Rough figures, taken from calculations and perturbed at random.

Q: What is the approximate r2SCAN with HSE06 band edges ΦBn for YGa₆ deposited on AlGaN₂(101̄0) (remark: this method failed its lab check)? A: 1.59 eV.
Within approximate r2SCAN+rVV10 with HSE06 band edges, the ΦBn for platinum(111)/silicon nitride (0001) (β-silicon nitride type) comes to 3.85 eV.
The table lists the approximate r2SCAN+rVV10 with HSE06 band edges ΦBn for niobium(110)/rock salt-structured potassium bromide (001) as about 1.37 eV.
Next is VAu₂ deposited on O-terminated diamond(001) (remark: this method failed its lab check), where approximate r2SCAN with HSE06 band edges puts the ΦBn at about 3.5 eV.
Note on WIr on GaN(0001) (remark: this method failed its lab check): ΦBn with approximate r2SCAN with HSE06 band edges is about 2.14 eV.
For the ΦBn for PdGa deposited on zinc telluride (110) (remark: this method failed its lab check), the approximate r2SCAN with HSE06 band edges value is about 0.80 eV.
The value we adopt for the approximate r2SCAN with HSE06 band edges ΦBn of TaNi₂Ga deposited on gallium phosphide (001) (remark: this method failed its lab check) is about 1.34 eV.
Method: approximate r2SCAN with hybrid band edges; property: conduction-edge offset (B₀.₉Ti₀.₁O₁.₅₅ relative to MoS₂); structure: a-B₀.₉Ti₀.₁O₁.₅₅ in contact with 1L molybdenum disulfide (remark: a learned potential made the glass; this method failed its lab check); value: 2.6 eV.
This section concerns copper(111)/Ca-terminated orthorhombic perovskite-structured calcium stannate (010), whose ΦBn in approximate r2SCAN+rVV10 with HSE06 band edges is about 0.76 eV.
With the approximate r2SCAN+rVV10 with HSE06 band edges functional, the ΦBn for the 1L germanium monosulfide/copper(100) interface (remark: this method failed a lab check: a barrier's change between two contacts, against spectra) works out to about 1.1 eV.
Modelling VPd₂ deposited on germanium(110) (remark: this method failed its lab check) with approximate r2SCAN with HSE06 band edges, one finds that the ΦBn is 0.6 eV.
The ΦBn for scandium digermanide (021)/thorium diselenide (001) (remark: this method failed a lab check: a barrier's change between two metals on one substrate), according to approximate r2SCAN+rVV10 with HSE06 band edges, is 0.7 eV.
